Estimates for ideal, clean interfaces

Q: What does estimated r2SCAN+rVV10 give for P-421c Pd4S(100) on P21/m HfS3(001) (remark: this method failed a lab check: work of separation)?
A: The work of separation is 1.1 J/m².

Task: estimate the estimated r2SCAN+rVV10 result for a tetragonal Pd<sub>4</sub>S(100)/trigonal Ba<sub>5</sub>Nb<sub>4</sub>O<sub>15</sub>(0001) junction (remark: this method failed a lab check: work of separation).
Answer: work of separation 1.2 J/m²

Task: estimate the estimated r2SCAN+rVV10 result for a cubic ZrC(100)/tetragonal BaO<sub>2</sub>(001) junction (remark: this method failed a lab check: work of separation).
Answer: work of separation 1 J/m²

Task: estimate the estimated r2SCAN+rVV10 result for a tetragonal AlGaAs<sub>2</sub>(112) [zincblende (110)]/orthorhombic CaZrO<sub>3</sub>(100) junction.
Answer: work of separation 1.6 J/m²

Q: What does estimated r2SCAN+rVV10 give for a hexagonal TaS<sub>2</sub>(0001)/hexagonal Ti<sub>2</sub>AlN(10-10) junction?
A: The work of separation is 1.5 J/m².

Task: estimate the estimated r2SCAN+rVV10 result for a cubic Cu<sub>2</sub>O(111)/hexagonal GaS(0001) junction.
Answer: work of separation 0.6 J/m²

Task: estimate the estimated r2SCAN+rVV10 result for an orthorhombic YGe<sub>3</sub>(010)/cubic InP(110) junction (remark: this method failed a lab check: work of separation).
Answer: work of separation 1.6 J/m²

Q: What does estimated r2SCAN+rVV10 give for a cubic Mo<sub>3</sub>Ge(100)/cubic MgS(100) junction (remark: this method failed a lab check: work of separation)?
A: The work of separation is 1.1 J/m².

Q: What does estimated r2SCAN+rVV10 give for an orthorhombic Hf<sub>3</sub>AlN(021)/orthorhombic SrY<sub>2</sub>O<sub>4</sub>(001) junction (remark: this method failed a lab check: work of separation)?
A: The work of separation is 2.1 J/m².

Q: What does estimated r2SCAN+rVV10 give for Pm-3m TbMg(111) on C2/c SrAl4O7(100) (remark: this method failed a lab check: work of separation)?
A: The work of separation is 1.8 J/m².

Q: What does estimated r2SCAN+rVV10 give for Cmc21 WP2(021) on R-3m BaGeF6(01-12) (remark: this method failed a lab check: work of separation)?
A: The work of separation is 0.4 J/m².

Task: estimate the estimated r2SCAN+rVV10 result for a hexagonal RhTe(10-10)/orthorhombic AuSn<sub>4</sub>(110) junction.
Answer: work of separation 1 J/m²

Task: estimate the estimated r2SCAN+rVV10 result for a cubic Co<sub>2</sub>MnGa(110)/monoclinic Bi<sub>2</sub>In<sub>4</sub>S<sub>9</sub>(100) junction (remark: this method failed a lab check: work of separation).
Answer: work of separation 1.2 J/m²

Q: What does estimated r2SCAN+rVV10 give for P63/mmc Lu(10-11) on Pnma ThS2(001) (remark: this method failed a lab check: work of separation)?
A: The work of separation is 2.2 J/m².

Q: What does estimated r2SCAN+rVV10 give for a monoclinic Pt<sub>3</sub>Si(11-1)/orthorhombic Ni<sub>2</sub>Si(001) junction?
A: The work of separation is 3.7 J/m².

Task: estimate the estimated r2SCAN+rVV10 result for a cubic Nb(110)/hexagonal NdGa<sub>2</sub>(0001) junction.
Answer: work of separation 3.3 J/m²

Task: estimate the estimated r2SCAN+rVV10 result for a hexagonal ScTe(10-10)/hexagonal BeO(10-10) junction (remark: this method failed a lab check: work of separation).
Answer: work of separation 0.4 J/m²

Q: What does estimated r2SCAN+rVV10 give for a cubic Ir(100)/rhombohedral KTbS<sub>2</sub>(0001) junction (remark: this method failed a lab check: work of separation)?
A: The work of separation is 0.6 J/m².

Q: What does estimated r2SCAN+rVV10 give for an orthorhombic SnWO<sub>4</sub>(010)/orthorhombic Ge<sub>2</sub>ON<sub>2</sub>(100) junction?
A: The work of separation is 1.5 J/m².

Task: estimate the estimated r2SCAN+rVV10 result for Ce(001) on top of ZnF<sub>2</sub>(110) (rutile type) (remark: this method failed a lab check: a work of adhesion's change between two substrates).
Answer: work of separation 1.7 J/m²

Q: What does estimated r2SCAN+rVV10 give for Re(0001) on top of C(111) (diamond structure) (remark: this method failed its lab check)?
A: The work of separation is 2.7 J/m².

Q: What does estimated r2SCAN+rVV10 give for P-3m1 Co2AlSi2(11-20) on Fd-3m LaRh2(111)?
A: The work of separation is 2.8 J/m².

Q: What does estimated r2SCAN+rVV10 give for a cubic ScAl<sub>3</sub>(110)/orthorhombic Sb<sub>2</sub>Se<sub>3</sub>(101) junction (remark: this method failed a lab check: work of separation)?
A: The work of separation is 1.7 J/m².

Q: What does estimated r2SCAN+rVV10 give for TiAl(101) on top of B-terminated ScB<sub>2</sub>(0001) (aluminium diboride type) (remark: this method has passed no lab check, and failed one on pairs that react)?
A: The work of separation is 5.6 J/m².

Task: estimate the estimated r2SCAN+rVV10 result for Cu(001) on LaAlO3(10−14) (rhombohedral perovskite structure) (remark: this method failed a lab check: a work of adhesion's change between two substrates).
Answer: work of separation 1.2 J/m²

Q: What does estimated r2SCAN+rVV10 give for an orthorhombic RuAs<sub>2</sub>(010)/tetragonal LaSF(101) junction?
A: The work of separation is 0.9 J/m².

Task: estimate the estimated r2SCAN+rVV10 result for a cubic BaF<sub>2</sub>(111)/rhombohedral RbTbSe<sub>2</sub>(0001) junction.
Answer: work of separation 0.2 J/m²

Task: estimate the estimated r2SCAN+rVV10 result for a cubic ErMg(110)/orthorhombic Ca<sub>2</sub>GeO<sub>4</sub>(010) junction (remark: this method failed a lab check: work of separation).
Answer: work of separation 1.5 J/m²

Q: What does estimated r2SCAN+rVV10 give for Im-3m Fe(100) on P6/mmm MgB2(10-11)?
A: The work of separation is 4 J/m².

Task: estimate the estimated r2SCAN+rVV10 result for an orthorhombic WP<sub>2</sub>(010)/monoclinic ZnV<sub>2</sub>O<sub>6</sub>(001) junction (remark: this method failed a lab check: work of separation).
Answer: work of separation 0.7 J/m²

Q: What does estimated r2SCAN+rVV10 give for Ag(001) on top of PbF<sub>2</sub>(111) (fluorite type) (remark: this method failed a lab check: a work of adhesion's change between two substrates)?
A: The work of separation is 0.6 J/m².

Task: estimate the estimated r2SCAN+rVV10 result for Pm-3m CoAl(100) on Cmcm ScGe(001).
Answer: work of separation 4.4 J/m²